# Machine-learning estimates for materials that may not exist (not calculations)

crystal & space group & theory & result \\
\hline
Ru2Cr & I4/mmm & ML-r²SCAN & R(450 nm) 68.2 % \\
Eu2Hg2Cu3 & Cmmm & ML-r²SCAN & DOS at the Fermi level 0.555 per eV per atom \\
ScAlN2(110) [wurtzite (10-10)]/Li3NbO4(110) interface & - & ML-r2SCAN+rVV10 with HSE06 band edges & CBO (ScAlN2 − Li3NbO4) 1.07 eV \\
MnPd8Zn2 & C2/m & ML-r²SCAN & transverse sound velocity 2.17 km/s \\
CuZn(110) on LiF(110) (rock salt structure) & - & ML-r2SCAN+rVV10 & film–substrate separation 2.45 Å \\
MgHf2Pd3 & P4/mmm & ML-r²SCAN & absorption cross section per unit volume of a small sphere in water from 700 to 1350 nm 5.14 μm²/μm³ \\
MgHf2ZrRh4 & R-3m & ML-r²SCAN & reflectivity at the dip 34.9 % \\
ScNi2(110)/Ti3O(10-11) stack & - & ML-r2SCAN+rVV10 & contact potential difference 1.03 eV \\
NiSc2S4 & C2/m & ML-r²SCAN & F_vib(298 K) 3 meV per atom \\
LaPtIn2 & Cmcm & ML-r²SCAN & elastic modulus c13 78 GPa \\
Rb2Pa2S6 & Immm & ML-r2SCAN+rVV10 & estimated hydrostatic deformation potential of the lowest direct gap (dE/d ln V) 0.94 eV \\
Ni2PtSn4 & R-3m & ML-r²SCAN & density of states at the Fermi energy 0.344 per eV per atom \\